Formula & Functional & Remark & Predicted Tauc gap [eV] \\
\hline
As19Sb12Te41Se28 glass & ML-r2SCAN with HSE06's shift & a learned potential made the glass; this method failed a lab check & 0.84 \\